None of the values below was calculated or measured; each is a machine-learned estimate of what the named method would yield. Some random noise has been added.

The table lists the ML-HSE06 interstitial binding energy (relative to the existing neutral cluster and a distant neutral interstitial, positive if bound) for one H atom in an interstitial position bound to a single Sn2V defect in diamond cubic silicon (Fd-3m) as 2.52 eV.
Based on ML-HSE06, the binding energy of the complex (isolated defects minus complex) for neutral pair from neutral constituents for the complex formed by H replacing Se and the W interstitial in zinc-blende ZnSe is estimated at about 1.9 eV.
System: Mg at a site normally held by Si at the interface that Si(111) forms with V$_{3}$Ge (relaxed from COD 1538974) (remark: an idealized interface); functional: ML-r²SCAN; bulk-to-interface segregation energy: -2.8 eV.
Turning to an interface holding 9.7 atoms of Cl per square nanometre between Na(110) and Sn-terminated Zr$_{2}$SnC(0001) (remark: this method has passed no lab check, and failed one on pairs that react), the ML-r²SCAN+rVV10 interfacial work of separation (both surfaces relaxed, impurity retained by the one that binds it more strongly) amounts to 1.5 J m-2.
The ML-r²SCAN number for the solute segregation energy (energy with the dopant at its preferred interface site less that with it in the semiconductor) of Hf at an interstitial site in the interfacial region of Re (hcp)/Si(100) (remark: an idealized interface) is -3.6 eV.
Entry for a P–Y defect pair (P(C)–Y(Si)) in zinc-blende SiC: ML-HSE06 binding energy (positive if they attract) (between neutral defects) = about 1.46 eV.
We consider AuCu on Si(100) with one P atom in place of a host Si atom at the interface (remark: an idealized interface), for which the ML-r²SCAN best-site segregation energy (interface minus semiconductor interior) is -0.6 eV.
What does ML-HSE06 give for the total binding energy of the dopant-decorated vacancy Se2InV in diamond-cubic Ge (Fd-3m) (remark: all defects neutral)? 5.55 eV.
